Source of all values: a machine-learned model estimating the named method's output, not calculations or measurements. Some random noise has been added.

For a system consisting of Ru-ended caesium chloride-type RuSi(111) covered first with 13.0 S atoms per square nanometre and then with TiN(001) (remark: this method has passed no lab check, and failed one on pairs that react), the ML-estimated r2SCAN+rVV10 work of separation (relaxed, with the impurity staying on whichever surface gives the lower energy) is 1.1 J/m2.
The entry for the Os(0001)/B-type pentoxide-type Nb2O5(111) stack with 7.9e14 P atoms per square centimetre between the layers (remark: not checked against measurements) records the ML-estimated r2SCAN separation energy per unit area (after relaxation, impurity kept on the side that minimizes the energy) as 0.27 J/m².
For the Co(0001)/TiO2(100) (rutile structure) interface with an amount of Cl equivalent to 0.47 ML (remark: this method failed a lab check: a work of adhesion's change between two substrates), we find the ML-estimated r2SCAN+rVV10 relaxed separation work to be 0.48 J/m².
For the relaxed work of separation of the Pd(001)/Li3PO4(010) (lithiophosphate structure) junction incorporating F impurities at 1.1e15 cm⁻² (remark: not checked against measurements), ML-estimated r2SCAN yields 0.46 J/m2.
Question: For Ti-ended aluminium diboride-type TiB2(0001) covered first with an amount of Mg equivalent to 0.19 ML and then with NiAl(110) (remark: this method has passed no lab check, and failed one on pairs that react), what is the relaxed film-substrate work of separation in ML-estimated r2SCAN+rVV10? Answer: about 2.0 J/m2.
Q: What is the ML-estimated r2SCAN relaxed work of separation (cost per unit area of detaching the film, with the impurity on the more favourable face) for TiN(001)/anti-CdI2-type Ta2C(01-12) with 8.8e14 B atoms per square centimetre between film and substrate (remark: not checked against measurements)? A: 1.8 J/m².
Using ML-estimated r2SCAN+rVV10, we find that the work of adhesion (energy per area to part the interface into relaxed surfaces, leaving the impurity where the energy is lower) for paratellurite-type TeO2(101) coated with V(110), with a sheet density of 8.1e14 Ti atoms per cm² at the boundary (remark: this method failed a lab check: a work of adhesion's change between two substrates) is 0.60 J/m2.
Using ML-estimated r2SCAN+rVV10, we find that the interfacial work of separation for Pd(111) on Pt-ended PtCoO2(0001) (delafossite structure) with 4.2 Cl atoms per square nanometre where the two meet (remark: this method has passed no lab check, and failed one on pairs that react) is 2.2 J/m².
The table lists the ML-estimated r2SCAN work of adhesion (energy per area to part the interface into relaxed surfaces, leaving the impurity where the energy is lower) for Sb(0001) bonded to PdCoO2(01-12) (delafossite structure) with 1.2e15 O atoms per square centimetre in between (remark: not checked against measurements) as about 0.8 J/m2.
The ML-estimated r2SCAN data give the relaxed separation energy per unit area for Ni(111) deposited over 3.4 atoms/nm² of C on ZrN(110) (rock salt structure) (remark: not checked against measurements) as 3.76 J/m2.
System: Pd(111) on OsO2(110) (rutile structure) with Cl impurities at 5.0e14 cm⁻² trapped beneath the film (remark: not checked against measurements); functional: ML-estimated r2SCAN; film-substrate work of separation (including relaxation, with the impurity remaining on the surface where it is more stable): about 0.4 J/m2.
ML-estimated r2SCAN+rVV10 predicts the relaxed adhesion energy (work per area to split the interface, minimized over which surface keeps the impurity) for an overlayer of Cr(110) on α-MoB-type WB(112) with C at 0.83 monolayer coverage at the buried interface (remark: this method has passed no lab check, and failed one on pairs that react) to be 2.0 J/m2.
